At the ML-r2SCAN meta-GGA level, the (112̄2) surface of Mg₂FeNb₃ (P6₃/mmc, No. 194) shows a work function of 3.83 eV.
According to ML-r2SCAN meta-GGA, the (213̄0) surface of Zn₂Cu₂Ga (P6₃/mmc, No. 194) has a work function of 4.47 eV.